| formula | space group | functional | total (electronic + ionic) dielectric constant |
|---|---|---|---|
| Rb$_2$GeF$_6$ (rubidium hexafluorogermanate) | P$\bar{3}$m1, #164 | ML-DFT-r2SCAN | 5.77 |
| Na2Zn2Ti2O7 | Ama2 | ML-DFT-r2SCAN | 15.3 |
| CaMoON2 | Pna21 | ML-r2SCANh | 36.3 |
| Th2N2S | P-3m1 | ML-r2SCANh | 20.2 |
| LuSc$_2$CrW$_2$N$_{12}$ | C2/c, #15 | ML-r2SCAN and HSE06 | 19.9 |
| ordered CuBSe$_{1.5}$Te$_{0.5}$ | C2, #5 | ML-r2SCANh | 9.5 |
| Na$_2$SnZnI$_3$Br$_3$ | P$\bar{1}$, #2 | ML-r2SCAN+rVV10 | 10.5 |
| Hg$_3$Ga$_2$Se$_6$ | R3, #146 | ML-r2SCAN and r2SCAN+rVV10 | 16.0 |
| Li2MnSiO4 | Pc | ML-r2SCAN+U and HSE06 | 6.26 |
| CsTiMoO$_4$(AsO$_4$) | P3, #143 | ML-DFT-r2SCAN | 9.9 |
| ordered Rb$_{1.5}$K$_{0.5}$CuP | P1, #1 | ML-r2SCAN+rVV10 | 10.8 |
| glaserite-type K$_{1.5}$Na$_{0.5}$MoO$_4$ | P$\bar{3}$m1, #164 | ML-DFT-r2SCAN | 8.7 |
| Rb$_2$SrV$_4$O$_{12}$ | P4/nbm, #125 | ML-DFT-r2SCAN | 7.3 |
| monoclinic B1 Cr1 O5 V1 | C2/c, no. 15 | ML-r2SCANh | 15.7 |
| InGeS | R$\bar{3}$m, #166 | ML-HSEsol | 10.5 |
| TlBS$_3$ | P2$_1$/c, #14 | ML-DFT-r2SCAN | 19.2 |
| TiCd3Si2Ag6S12 | C2 | ML-r2SCAN+rVV10 | 10.0 |
| HoZrAlC$_2$O$_8$ | C2/m, #12 | ML-r2SCAN+U and HSE06 | 11.9 |
| Ca$_2$As$_2$Se$_6$ | R$\bar{3}$, #148 | ML-r2SCAN and r2SCAN+rVV10 | 9.4 |
| ThTa$_6$Sn$_5$O$_{24}$ | Pmc2$_1$, #26 | ML-DFT-r2SCAN | 43.6 |
| Zn$_3$Cr$_4$(PO$_4$)$_6$ | P$\bar{1}$, #2 | ML-r2SCAN+U and HSE06 | 8.6 |
| Sr$_2$Ga$_2$Te$_5$ | Pna2$_1$, #33 | ML-DFT-r2SCAN | 13.8 |
| Ba$_2$Cu$_2$O$_3$ | C2/m, #12 | ML-DFT-r2SCAN | 10.0 |
| NaCaLaO3 | C2/c | ML-r2SCAN0 | 16.3 |
| Zn$_2$ScNbO$_6$ | P2$_1$2$_1$2, #18 | ML-DFT-r2SCAN | 31.1 |
| Li$_2$CdSiO$_4$ | I$\bar{4}$2m, #121 | ML-r2SCANh | 7.4 |
| GdYbS$_3$ | Cmcm, #63 | ML-r2SCAN+rVV10 | 19.4 |
| ordered V$_2$SnTe$_{1.5}$Se$_{4.5}$ | C2/c, #15 | ML-r2SCANh | 18.3 |
| Cs$_2$BiGaGeSe$_3$ | P2$_1$/c, #14 | ML-r2SCAN+rVV10 | 10.3 |
| Ca$_2$InGaO$_5$ | Ima2, #46 | ML-DFT-r2SCAN | 13.3 |
| Al4GaCuAsO11 | C2/m | ML-r2SCAN+U, with HSE06's ε∞ | 10.0 |
| Gd$_2$H$_4$S | R32, #155 | ML-r2SCAN and r2SCAN+rVV10 | 15.4 |